Rough figures, taken from calculations and perturbed at random

1. HfZrO4 (Pc), Ta on Hf's site next to interstitial H, an ordered alloy: approximate HSE06 binding energy E<sub>b</sub> ((Ta<sub>Hf</sub>–H<sub>i</sub>)<sup>2+</sup> formed from Ta<sub>Hf</sub><sup>+</sup> + H<sub>i</sub><sup>+</sup>, energy cost of separating the pair) -0.17 eV
2. gallium nitride GaN, Zn dopant on a Ga site neighboring a C dopant on a Ga site (ZnGa–CGa): approximate HSE06 binding energy E<sub>b</sub> ((C<sub>Ga</sub>–Zn<sub>Ga</sub>)<sup>0</sup> formed from C<sub>Ga</sub><sup>+</sup> + Zn<sub>Ga</sub><sup>-</sup>, energy cost of separating the pair) 0.47 eV
3. aluminum nitride AlN, Mg dopant on an Al site neighboring a Ga dopant on an Al site (MgAl–GaAl): approximate HSE06 binding energy E<sub>b</sub> (neutral pair from neutral constituents, energy cost of separating the pair) -0.19 eV
4. 4H-SiC (P6<sub>3</sub>mc), S interstitial migration, 2+ charge state, unpaired electrons: 2: approximate HSE06 (remark: The search reached its limit of time before it had tried every likely hop, so a lower path is likelier than usual; In r2SCAN, with 0 unpaired electrons, a form that isn't compact lies up to 1.0 eV below the one that the barrier counts from; In r2SCAN, in the spin of this record, a form with the displaced host atom further from the guest, or the host further rearranged, lies up to 0.4 eV below the lowest compact form; If the spin changes on the way, to 0 unpaired electrons, the barrier in r2SCAN could be as low as 2.37 eV; If the spin changes on the way, to 0 unpaired electrons, the barrier in HSE06 could be as low as 2.30 eV) migration barrier within the (0 0 1) plane 2.82 eV